Estimated by a model fitted to DFT

| Compound | Method | Remark | Ideal work of separation [J/m2] |
|---|---|---|---|
| cubic YSb(100) on top of trigonal HfS2(0001) | estimated r²SCAN+rVV10 | this method failed a lab check: work of separation | 0.43 |
| Fm-3m TiN(100) on P63/mmc Tb(10-10) | estimated r²SCAN+rVV10 | - | 2.27 |
| spinel ZnAl2S4(110) on top of orthorhombic CrSBr(001) | estimated r²SCAN+rVV10 | - | 0.2 |
| P63/mmc MoTe2(0001) on Fm-3m Li2S(111) | estimated r²SCAN+rVV10 | - | 0.28 |
| Fm-3m Au(111) on R3m GeTe(11-20) | estimated r²SCAN+rVV10 | this method failed a lab check: work of separation | 1.08 |
| P63/mmc Mg(0001) on Fm-3m CoSi2(110) | estimated r²SCAN+rVV10 | - | 2.21 |
| body-centered tetragonal In(001) on top of trigonal Ti3O(10-10) | estimated r²SCAN+rVV10 | - | 2.55 |
| Pm-3m TiRe(110) on I-42m Cu2HgSiTe4(110) | estimated r²SCAN+rVV10 | this method failed a lab check: work of separation | 2.37 |
| hexagonal Ru(0001) on top of hexagonal LiO(10-10) | estimated r²SCAN+rVV10 | this method failed a lab check: work of separation | 0.67 |
| I4/mcm Ir3Si(001) on Fm-3m VN(100) | estimated r²SCAN+rVV10 | - | 2.86 |
| fcc Au(111) on top of CsCl-type LiTl(110) | estimated r²SCAN+rVV10 | - | 1.81 |
| cubic TiC(100) on top of CsCl-type PrCd(100) | estimated r²SCAN+rVV10 | - | 2.15 |
| β-BeO2H2(001) on top of orthorhombic GeS(100) | estimated r²SCAN+rVV10 | - | 0.33 |
| fcc Rh(110) on top of hexagonal Pm(0001) | estimated r²SCAN+rVV10 | - | 4.46 |
| cubic YB12(110) on top of orthorhombic YF3(010) | estimated r²SCAN+rVV10 | this method failed a lab check: work of separation | 0.58 |
| cubic LuRh2(100) on top of hexagonal NbN(10-10) | estimated r²SCAN+rVV10 | - | 2.79 |
| cubic NdSe(100) on top of trigonal Ac2O3(0001) | estimated r²SCAN+rVV10 | this method failed a lab check: work of separation | 0.95 |
| cubic CrN(100) on top of cubic CuI(100) | estimated r²SCAN+rVV10 | - | 0.89 |
| hexagonal LaGa2(0001) on top of cubic ZnS(100) | estimated r²SCAN+rVV10 | this method failed a lab check: work of separation | 1.91 |
| tetragonal SnF4(001) on top of tetragonal CdSiAs2(101) | estimated r²SCAN+rVV10 | - | 0.36 |
| cubic Rb2PtCl6(111) on top of trigonal InSiTe3(0001) | estimated r²SCAN+rVV10 | - | 0.28 |
| bcc Nb(110) on top of zircon-type TaBO4(100) | estimated r²SCAN+rVV10 | this method failed a lab check: work of separation | 2.26 |
| Ir(111)/VC(110) stack | estimated r²SCAN+rVV10 | this method has passed no lab check, and failed one on pairs that react | 5.15 |
| Fd-3m LuRh2(100) on I4/mmm TiGa3(112) | estimated r²SCAN+rVV10 | - | 3.79 |
| hexagonal Co(10-11) on top of cubic Rb2TeCl6(100) | estimated r²SCAN+rVV10 | this method failed a lab check: work of separation | 0.46 |
| cubic DyH2(110) on top of orthorhombic OsP2(010) | estimated r²SCAN+rVV10 | this method failed a lab check: work of separation | 2.13 |
| P63/mmc Hf2S(10-12) on Fm-3m Au(100) | estimated r²SCAN+rVV10 | - | 3.67 |
| hexagonal CuS(0001) on top of hexagonal Zr5Al3C(10-11) | estimated r²SCAN+rVV10 | - | 3.65 |
| Fm-3m ThN(111) on F-43m BP(111)B | estimated r²SCAN+rVV10 | this method failed a lab check: work of separation | 3.04 |
| Pm-3m SrHg(100) on I4/mcm Zr2Ni(211) | estimated r²SCAN+rVV10 | - | 2.29 |
| tetragonal Mo5Si3(110) on top of cubic MgTe2(100) | estimated r²SCAN+rVV10 | this method failed a lab check: work of separation | 2.11 |
| hexagonal Tb(0001) on top of rhombohedral RbNdS2(0001) | estimated r²SCAN+rVV10 | this method failed a lab check: work of separation | 0.03 |